Properties predicted by machine learning for materials that may not exist (not first-principles results)

We ran ML-r2SCAN+rVV10 on Ag(XeBr2)2(AsBr6) (space group I4/mcm) (remark: without LO-TO splitting) and found that its highest optical phonon frequency at Γ is 282 cm^-1.

When BiAgTm2SeS4 (space group #9) is calculated with ML-r2SCAN+rVV10 (remark: without LO-TO splitting), the highest optical phonon frequency at Γ is 302 cm^-1.

We ran ML-r2SCAN+U on thallium(I) hexanitrocobaltate(III) (space group #202) (remark: without LO-TO splitting) and found that its highest optical phonon frequency at Γ is 1447 cm^-1.

When the strontium palladium zirconium oxide Sr2PdZrO6 (space group #14) is calculated with ML-DFT (r2SCAN) (remark: without LO-TO splitting), the highest optical phonon frequency at Γ is 778 cm^-1.

We ran ML-r2SCAN+U on ReO3-type scandium(III) fluoride (remark: without LO-TO splitting) and found that its highest optical phonon frequency at Γ is 525 cm^-1.

When ZrHfKAs3S6O6 (space group #167) is calculated with ML-DFT (r2SCAN) (remark: without LO-TO splitting), the highest optical phonon frequency at Γ is 885 cm^-1.

We ran ML-DFT (r2SCAN) on the yttrium scandium chromium oxide Y2ScCrO6 (space group #14) (remark: without LO-TO splitting) and found that its highest optical phonon frequency at Γ is 680 cm^-1.

When PrRb7Se3O14 (space group #4) is calculated with ML-DFT (r2SCAN) (remark: without LO-TO splitting), the highest optical phonon frequency at Γ is 852 cm^-1.

We ran ML-DFT (r2SCAN) on the magnesium silicide MgSi3 (space group #14) (remark: without LO-TO splitting) and found that its highest optical phonon frequency at Γ is 445 cm^-1.

We ran ML-DFT (r2SCAN) on Ho2O3 (space group P-3m1) (remark: without LO-TO splitting) and found that its highest optical phonon frequency at Γ is 507 cm^-1.

We ran ML-DFT (r2SCAN) on Cu2MoO6 (space group P42/mnm) (remark: without LO-TO splitting) and found that its highest optical phonon frequency at Γ is 775 cm^-1.

When MnCo2GeTe2S2 (space group #2) is calculated with ML-DFT (r2SCAN) (remark: without LO-TO splitting), the highest optical phonon frequency at Γ is 341 cm^-1.

When the potassium lead vanadium oxide K2PbV4O12 (space group #82) is calculated with ML-DFT (r2SCAN) (remark: without LO-TO splitting), the highest optical phonon frequency at Γ is 972 cm^-1.

When Y(HCO2)3 (space group Cmm2) is calculated with ML-DFT (r2SCAN) (remark: without LO-TO splitting), the highest optical phonon frequency at Γ is 3351 cm^-1.

We ran ML-r2SCAN+rVV10 on Ba6Zn6SbAs5I6 (space group P422) (remark: without LO-TO splitting) and found that its highest optical phonon frequency at Γ is 240 cm^-1.

We ran ML-DFT (r2SCAN) on the barium lanthanum aluminum oxide BaLaAlO4 (space group #19) (remark: without LO-TO splitting) and found that its highest optical phonon frequency at Γ is 794 cm^-1.